Machine-learning estimates, not calculations

According to ML-estimated HSE06, a nearest-neighbor Be_{Hf}–Y_{Hf} pair in baddeleyite-type HfO2 (remark: shallow levels aren't counted) has a trap level E_t − E_v (0/+) of 0.62 eV. At the ML-predicted HSE06 level, F on O's site next to Te on O's site in alpha-Al2O3 [R-3c] (remark: shallow levels aren't counted) shows a trap level E_t − E_v (3+/4+) of 0.35 eV.